ML estimates for possibly hypothetical materials

compound & symmetry & case & theory & predicted band gap at the surface [eV] \\
\hline
(101)-oriented Y$_4$Sc$_{12}$SiP$_8$O$_{46}$ surface & #12 & - & ML-r2SCAN & 3.99 \\
Y3FeVS7 & P63 & (11-20) surface & ML-r2SCAN & 0.18 \\
(100)-oriented BeSc$_2$S$_4$ surface & #62 & - & ML-r2SCAN & 1.88 \\
(012)-oriented GaNb$_3$N$_6$ surface & #11 & - & ML-r2SCAN & 0.71 \\
Gd2SiO5 & C2/c & (001) surface & ML-r2SCAN & 4.06 \\
(001)-oriented stannite Ag$_2$ZnSiS$_4$ surface & - & - & ML-r2SCAN & 1.65 \\
(010)-oriented CaHf$_2$O$_5$ surface & #2 & - & ML-r2SCAN & 3.92 \\
(10$\bar{1}$1)-oriented Ba$_3$As$_2$O$_8$ surface & #164 & - & ML-r²SCAN+rVV10 & 4.43 \\
(100)-oriented calcium orthogermanate surface & #14 & - & ML-r2SCAN & 4.10 \\
Zn2AsN3 & Cmc21 & (110) surface & ML-r2SCAN & 1.76 \\
(110)-oriented NaLiSnH$_6$O$_6$ surface & #9 & - & ML-r²SCAN+rVV10 & 4.25 \\
(010)-oriented Sr(SbF$_6$)F surface & #62 & - & ML-r2SCAN & 4.89 \\
(132)-oriented In$_2$GeSe$_4$ surface & #2 & - & ML-r2SCAN & 0.57 \\
CaV4O9 & P4/n & (100) surface & ML-r²SCAN+U & 1.71 \\
(011)-oriented Y$_2$P$_2$S$_6$ surface & #14 & - & ML-r2SCAN & 2.30 \\
Sr4P2O & Cmce & (010) surface & ML-r2SCAN & 1.16 \\
(100)-oriented lutetium orthovanadate surface & #141 & - & ML-r2SCAN & 2.92 \\
(010)-oriented K$_{10}$Na$_5$Al$_3$Bi$_7$Sb surface & #72 & - & ML-r²SCAN+rVV10 & 0.82 \\
CuSiF6 & P-1 & (100) surface & ML-r²SCAN+U & 1.11 \\
(001)-oriented MgZrSnO$_4$ surface & #139 & - & ML-r2SCAN & 1.57 \\
(0001)-oriented Ca$_3$CdO$_4$ surface & #167 & - & ML-r²SCAN+U & 2.06 \\
Sc$_2$O$_2$(O$_2$) & #12 & (010) facet & ML-r2SCAN & 3.15 \\
(100)-oriented Ag$_3$Co$_2$F$_7$ surface & #5 & - & ML-r²SCAN+U & 1.50 \\
Ca4Ag3Sb2Te2Au3 & P-1 & (010) surface & ML-r²SCAN+rVV10 & 0.24 \\
(201)-oriented V$_2$MoO$_8$ surface & #12 & - & ML-r2SCAN & 0.54 \\
(2$\bar{1}$$\bar{1}$4)-oriented LaAlTeO$_6$ surface & #149 & - & ML-r2SCAN & 2.80 \\
(010)-oriented Cu$_2$YRuO$_6$ surface & #14 & - & ML-r2SCAN & 0.29 \\
(110)-oriented CaHgZn$_2$O$_4$ surface & #15 & - & ML-r2SCAN & 1.36 \\
ZnScGaSe4 & I-4 & (100) surface & ML-r²SCAN+rVV10 & 1.76 \\
(0001)-oriented GeAs$_2$S$_4$ surface & #166 & - & ML-r²SCAN+rVV10 & 0.81 \\
(21$\bar{3}$4)-oriented LaTc$_3$Te$_6$ surface & #148 & - & ML-r²SCAN+U & 0.22 \\
(100)-oriented NiAg$_2$GeS$_4$ surface & #121 & - & ML-r2SCAN & 0.38 \\